# Estimates from a network trained on simulations for known or invented materials

With ML-hybrid DFT (HSE06), we obtain for ReY3Ca4Se2O15 (space group C222, No. 21) a clamped-ion dielectric permittivity ε(∞) of 3.92.
With ML-DFT (r2SCAN), we obtain for BaCa5O6 (space group C2/m) a clamped-ion dielectric permittivity ε(∞) of 3.64.
Calculations on SrGd2O4·3H2O (space group P-1, No. 2) with ML-hybrid DFT (HSE06) yield a clamped-ion dielectric permittivity ε(∞) of 2.97.
Calculations on AgHoS2 (space group R-3m, No. 166) with ML-DFT (r2SCAN) yield an optical dielectric constant calculated with r2SCAN of 6.04.
Calculations on Mg3ZrTe2F19 (space group Pmn21) with ML-r2SCAN and r2SCAN+rVV10 yield a clamped-ion dielectric permittivity ε(∞) of 2.40.
Calculations on KTeF5 (space group Pbcm) with ML-hybrid DFT (HSE06) yield a clamped-ion dielectric permittivity ε(∞) of 2.11.
Calculations on HfBa2O4 (space group I4/mmm, No. 139) with ML-PBEsol+U, on the structure from r2SCAN+U yield a clamped-ion dielectric permittivity ε(∞) of 4.25.
With ML-HSEsol, we obtain for dilanthanum trisulfide (La2S3) (space group Cmc21, No. 36) a clamped-ion dielectric permittivity ε(∞) of 6.18.